Predictions of a model fitted to DFT:

| crystal | space group | theory | bulk resistivity × electron mean free path [×10⁻¹⁶ Ω m²] |
|---|---|---|---|
| SrBe13 | Fm-3c | ML-r2SCAN | 35 |